Ba6As2Te3 (space group I4/mmm) was studied in ML-r2SCAN+rVV10, where its effective mass (holes) equals 0.84 m₀.
Within ML-r²SCAN, RbNa2Li4AgO4 (space group P-1) is found to have an effective mass (holes) of 4.1 m₀.
LiPbB5O9 (space group P21/c) was studied in ML-r²SCAN, where its effective mass (holes) equals 6.6 m₀.
Within ML-r2SCAN+rVV10, RbK2Tl3I6 (space group Immm) is found to have an effective mass (holes) of 1.14 m₀.
NaLi4TbRuO6 (space group P-1) was studied in ML-r²SCAN, where its effective mass (holes) equals 8.3 m₀.
Within ML-r2SCAN+rVV10, PbAl2I2Br6 (space group C2/m) is found to have an effective mass (holes) of 3.00 m₀.
Within ML-HSE06 with spin-orbit coupling where it matters, averaged at 300 K, over all directions, GaPSeS3 (space group P21/c) is found to have an average hole effective mass (HSE06) of 1.50 m₀.
Sr2ZnO2BrF (space group I4mm) was studied in ML-r²SCAN, where its effective mass (holes) equals 0.77 m₀.
Within ML-r²SCAN, Mg(SeH)F (space group P212121) is found to have an effective mass (holes) of 1.22 m₀.
Within ML-r2SCAN+rVV10, Al2Se2S (space group I41md) is found to have an effective mass (holes) of 1.38 m₀.
Within ML-r2SCAN+rVV10, PdSb2(PO4)2(P2O7)2 (space group R-3) is found to have an effective mass (holes) of 14.1 m₀.
Within ML-r²SCAN, the potassium sodium titanium fluoride KNaTiF6 (space group P312) is found to have an effective mass (holes) of 35 m₀.